Estimates, from a fitted model

Columns: ML-estimated Debye temperature [K]; ML-estimated formation enthalpy [eV/atom]; ML-estimated highest Γ-point phonon frequency [wavenumbers]; ML-estimated melting temperature [K]
Pd0.1Rh0.9: 440 0.01 241 2000
MnPPt: 250 -0.60 391 1300
TePtAs (#62): 250 -0.40 228 1200
Ga0.23Mo0.77: 500 -0.15 286 2200
Sr2CaIn2As4: 230 -0.9 238 1500
LaCu: 170 -0.15 126 970
Cu3YRu4O12: 490 -1.4 656 1600
SnH11SN6: 320 -0.11 3215 440